At the ML-r2SCAN level, a-Si$_{25.3}$Al$_{9.6}$Ca$_{8.7}$O$_{22}$N$_{34.4}$ (remark: a learned potential made the glass) shows a dielectric constant κ (static) of 10. At the ML-r2SCAN level, a-Hf$_{23.7}$Lu$_{10.8}$Zr$_{5.6}$O$_{29.9}$N$_{29.9}$ (remark: a learned potential made the glass) shows a dielectric constant κ (static) of 24. According to ML-r2SCAN, a-(Al$_{0.45}$Sc$_{0.31}$La$_{0.24}$)$_2$O$_3$ (remark: a learned potential made the glass) has a dielectric constant κ (static) of 16. At the ML-r2SCAN level, a-W-Ta-O (cation ratio W:Ta = 52:48) (remark: a learned potential made the glass) shows a dielectric constant κ (static) of 15. At the ML-r2SCAN level, a-Te-Zn (45 at.% Zn, balance Te) (remark: a learned potential made the glass) shows a dielectric constant κ (static) of 16. According to ML-r2SCAN, amorphous Hf50Ta25Si25 oxide (remark: a learned potential made the glass) has a dielectric constant κ (static) of 13. At the ML-r2SCAN level, a-Si-Al-Ti-O (cation ratio Si:Al:Ti = 68:25:7) (remark: a learned potential made the glass) shows a dielectric constant κ (static) of 4.9. At the ML-r2SCAN level, a-Al-H-B (28 at.% H and 14 at.% B, balance Al, mass density 2.284 g cm⁻³) (remark: a learned potential made the glass) shows a dielectric constant κ (static) of 15. According to ML-r2SCAN, a-Hf-Ta-Sc-Ti-O (cation ratio Hf:Ta:Sc:Ti = 49:27:17:7) (remark: a learned potential made the glass) has a dielectric constant κ (static) of 20. According to ML-r2SCAN, a-Hf-Al-B-Si-O (cation ratio Hf:Al:B:Si = 41:31:20:8) (remark: a learned potential made the glass) has a dielectric constant κ (static) of 11. According to ML-r2SCAN, a-Al$_{32}$Hf$_9$O$_{44.8}$N$_{14.2}$ (remark: a learned potential made the glass) has a dielectric constant κ (static) of 12. At the ML-r2SCAN level, a-Sn-Ge-Lu-P (29 at.% Ge, 13 at.% Lu and 11 at.% P, balance Sn) (remark: a learned potential made the glass) shows a dielectric constant κ (static) of 25. According to ML-r2SCAN, amorphous Al71Ti17Nb12 oxide (remark: a learned potential made the glass) has a dielectric constant κ (static) of 13. According to ML-r2SCAN, a-As-Se-Si-Sb (22 at.% Se, 15 at.% Si and 6 at.% Sb, balance As) (remark: a learned potential made the glass) has a dielectric constant κ (static) of 13. At the ML-r2SCAN level, amorphous La62Zr20Al12Hf6 oxide (remark: a learned potential made the glass) shows a dielectric constant κ (static) of 24. According to ML-r2SCAN, amorphous Ge38Ta35Si15La12 oxide (remark: a learned potential made the glass) has a dielectric constant κ (static) of 11.